Approximate values: calculated results with some random noise added.

For a system consisting of a complex of a substitutional Hf impurity at the Y site and a substitutional Hf impurity at the Y site (Hf_{Y}–Hf_{Y}) in cubic Y2O3 (Ia-3), the approximate r2SCAN binding energy Eb (Hf_{Y}^{0} + Hf_{Y}^{+} ⇌ (Hf_{Y}-Hf_{Y})^{+}, > 0 is attractive) is 0.0 eV.
Property: maximum saddle-point energy of jumps in which the solute moves; system: O-vacancy-assisted migration of O-site S in zircon-type HfSiO4 (neutral) (remark: At the highest saddle the closed shell isn't the lowest electronic state); approximate r2SCAN value: 3.2 eV.
The predicted binding energy Eb (neutral pair from neutral constituents, > 0 is attractive) for a complex of antisite Si on the C sublattice and a substitutional Ti impurity at the Si site (Si_{C}–Ti_{Si}) in 4H-SiC, using approximate HSE06, is about 0.45 eV.
In approximate HSE06 (VASP, on a learned potential's structure, coarse mesh), the grain boundary segregation energy per defect associated with the O-doped Ru (10-11) GB (substitutional, tight site) is about -1.29 eV.
Approximate r2SCAN (VASP, relaxed) predicts the bulk-to-site segregation energy for the Se-doped a-Ti0.50Si0.50/Si contact (sample 10, dopant on Si site 4 in the film, coordination 5 Ti + 2 Si) to be about -1.9 eV.
The value we adopt for the approximate r2SCAN grain boundary segregation energy per defect of a Σ5(210) grain boundary in Cu with O in hole 1 is about -0.95 eV.
Modelling Sb for Si in plane 5 (site 1, with 4 Si as neighbours) at a contact of amorphous Ti0.50Si0.50 on Si, sample 14 with approximate r2SCAN (VASP, relaxed), one finds that the change in electron Schottky barrier height is about -0.7 eV.
The entry for S in place of As at the interface of In0.25Ga0.75As on GaAs(001) (1.56×10¹⁴ per cm²) records the approximate r2SCAN ΔE vs. main interface site (As site, GaAs atomic layer 8) as 0.1 eV.
Next is F migration by the interstitial mechanism in TiSi2 (Fddd, C54), where approximate r2SCAN puts the [3 0 -1] migration barrier at 0.62 eV.
Within approximate r2SCAN+rVV10 with HSE06 band edges, the conduction-band offset (TiPtGe minus Cu2CdGeSe4) for a TiPtGe(100)/Cu2CdGeSe4(001) stack comes to 1.18 eV.
Turning to a complex of a substitutional Ga impurity at the Sn site and a substitutional N impurity at the O site (Ga_{Sn}–N_{O}) in rutile SnO2 (P42/mnm), the approximate HSE06 metastable donor ionization energy (+/0) amounts to about 1.0 eV.
The approximate HSE06 functional places the metastable (5-/6-) level relative to the valence band maximum for Ti on Hf's site next to interstitial O in HfO2 (Pca21) (remark: Ti_Hf–O_i(-6) may not be converged) at 6.31 eV.
The table lists the approximate HSE06+SOC bulk-to-site segregation energy for S for Si in the film (site 8, with 5 Ti and 3 Si as neighbours) at a contact of amorphous Ti0.50Si0.50 on Si, wide sample 9 as about -2.25 eV.
